Estimates for ideal, clean interfaces

ML-estimated r2SCAN+rVV10 run on ZrS3 (001)/SrIn2P2 (0001) interface finished: ideal work of separation (W_sep) = 1.11 J/m^2